Machine-learning estimates, not calculations

estimated r2SCAN+rVV10 predicts that TaB2 (0001) with a SrNbO3 (010) overlayer has an ideal work of separation of 3.03 J/m².
estimated r2SCAN+rVV10 predicts that perovskite CaSnO3 (010) with an Al (100) overlayer (remark: this method failed a lab check: work of separation) has an ideal work of separation of 2.51 J/m².
estimated r2SCAN+rVV10 predicts that Pm-3m NiAl(110) on I4/mmm Th2N2Te(102) (remark: this method failed a lab check: work of separation) has an ideal work of separation of 0.95 J/m².
estimated r2SCAN+rVV10 predicts that Pm-3n Cr3Si(100) on P4/nmm PrOCl(001) (remark: this method failed a lab check: work of separation) has an ideal work of separation of 0.68 J/m².
estimated r2SCAN+rVV10 gives AlP (111)A with a Ti5Al2C3 (0001) overlayer (remark: this method failed a lab check: work of separation) an ideal work of separation of 3.22 J/m².
estimated r2SCAN+rVV10 predicts that c-BN (110) with a NdSe (100) overlayer (remark: this method failed a lab check: work of separation) has an ideal work of separation of 1.05 J/m².
estimated r2SCAN+rVV10 gives the AgMg (110)–BaSO4 (100) interface (remark: this method failed a lab check: a work of adhesion's change between two substrates) an ideal work of separation of 0.63 J/m².
estimated r2SCAN+rVV10 gives Th2N2Te (103) with a ThTe (110) overlayer (remark: this method failed a lab check: work of separation) an ideal work of separation of 1.07 J/m².
estimated r2SCAN+rVV10 predicts that NaMgF3 (101) with an In (110) overlayer (remark: this method failed a lab check: work of separation) has an ideal work of separation of 0.31 J/m².
estimated r2SCAN+rVV10 gives ZnSb2O6 (100) with a HgIn (01-12) overlayer (remark: this method failed a lab check: work of separation) an ideal work of separation of 1.22 J/m².
estimated r2SCAN+rVV10 gives Pm-3m ScPt3(100) on Pnnm In4Se3(010) (remark: this method failed a lab check: work of separation) an ideal work of separation of 1.39 J/m².
estimated r2SCAN+rVV10 predicts that ZnWO4 (010) with a HgF2 (110) overlayer has an ideal work of separation of 0.7 J/m².
estimated r2SCAN+rVV10 gives SiO2 (110) (I-42d) with a LiPb (10-11) overlayer (remark: this method failed a lab check: work of separation) an ideal work of separation of 2.21 J/m².
estimated r2SCAN+rVV10 predicts that LaGaO3 (100) with a Si (110) overlayer has an ideal work of separation of 2.02 J/m².
estimated r2SCAN+rVV10 gives MgBe2N2 (0001) with a BaF2 (111) overlayer an ideal work of separation of 0.56 J/m².
estimated r2SCAN+rVV10 predicts that LiO (11-20) with a NiSi2 (110) overlayer (remark: this method failed a lab check: work of separation) has an ideal work of separation of 1.05 J/m².